ML estimates for real and hypothetical materials:

Formula; Space group; Case; Method; Remark; Transition level above valence band (+1/0) [eV]
Ca3ZnO4; #65; vanadium substituting for Zn; ML-DD-RSH-CAM; further charges may be stable; 3.87
Y3AlS6; Cmc21; interstitial H; ML-r2SCAN+rVV10 with HSE06 band edges; further charges may be stable; 1.93
Be2SeS; #160; S interstitial (S_i); ML-r2SCAN with HSE06 band edges; further charges may be stable; 0.46
SrCN2; #194; N vacancy defect (v_N); ML-r2SCAN with HSE06 band edges; further charges may be stable; 3.62
MgSe; P63mc; Br on Se's site; ML-r2SCAN+rVV10 with HSE06 band edges; further charges may be stable; 3.61
Sr2O(HfN2); #166; O vacancy defect (v_O); ML-hybrid DFT (HSE06); further charges may be stable; 1.70
SrS; #160; S vacancy defect (v_S); ML-r2SCAN with HSE06 band edges; further charges may be stable; 2.93
Y3ScO6; #36; F substituting for O (F_O); ML-r2SCAN with HSE06 band edges; further charges may be stable; 4.66
Ga3AlAs4; #215; antisite As on the Al sublattice (As_Al); ML-hybrid DFT (HSE06); further charges may be stable; 1.02
Ba3Ni2O8; R-3m; interstitial H; ML-DD-RSH-CAM; further charges may be stable; 1.93
GeNb2O7; #1; Cl substituting for O (Cl_O); ML-r2SCAN with HSE06 band edges; further charges may be stable; 3.65
CaTh(PO4)2; #44; P interstitial (P_i); ML-hybrid DFT (HSE06); further charges may be stable; 4.52
NaSnTiSiTe4; I-4; P on Si's site; ML-hybrid DFT (HSE06); further charges may be stable; 0.61
Ba3Si2As4; #15; W substituting for As (W_As); ML-DD-RSH-CAM; further charges may be stable; 0.76
AlSbO3; #62; Te substituting for Sb (Te_Sb); ML-r2SCAN+rVV10 with HSE06 band edges; further charges may be stable; 2.64
UH8C6O6; #2; O interstitial (O_i); ML-r2SCAN with HSE06 band edges; further charges may be stable; 0.96
HgCd2Te2Se; #36; In substituting for Cd (In_Cd); ML-DD-RSH-CAM; further charges may be stable; 1.32
KLuSe2; #166; Se interstitial (Se_i); ML-hybrid DFT (HSE06); further charges may be stable; 0.28
MgZn3Te4; #217; antisite Zn on the Te sublattice (Zn_Te); ML-DD-RSH-CAM; further charges may be stable; 1.44
ZnBeS2; #29; Al substituting for Zn (Al_Zn); ML-hybrid DFT (HSE06); further charges may be stable; 3.94
double perovskite LiBa2IO6; -; I vacancy defect (v_I); ML-r2SCAN with HSE06 band edges; further charges may be stable; 2.05
Be3VZn3Te6Se; #2; antisite Te on the Zn sublattice (Te_Zn); ML-r2SCAN+rVV10 with HSE06 band edges; further charges may be stable; 0.32
In2SbAs; I-42d; Si on In's site; ML-hybrid DFT (HSE06); further charges may be stable; 0.42
InGa2As3; Cc; Si on Ga's site; ML-hybrid DFT (HSE06); further charges may be stable; 1.00
Bi2Mo3O12; #14; Re substituting for Mo (Re_Mo); ML-hybrid DFT (HSE06); further charges may be stable; 2.49
AgCuCdSiSe4; #82; Mg substituting for Cu (Mg_Cu); ML-r2SCAN with HSE06 band edges; further charges may be stable; 1.34
MgSiP2; #122; P vacancy defect (v_P); ML-hybrid DFT (HSE06); further charges may be stable; 1.13
CaAl2O4; #227; Al interstitial (Al_i); ML-r2SCAN with HSE06 band edges; further charges may be stable; 6.07
Sr3MoO6; #51; O vacancy defect (v_O); ML-r2SCAN with HSE06 band edges; further charges may be stable; 3.36
Li3BN2; P21/c; Co on Li's site; ML-hybrid DFT (HSE06); further charges may be stable; 2.80
Gd2S6O21; #2; Ga substituting for Gd (Ga_Gd); ML-DD-RSH-CAM; further charges may be stable; 2.66
CaGa2SiN4; #121; antisite Si on the Ga sublattice (Si_Ga); ML-hybrid DFT (HSE06); further charges may be stable; 3.73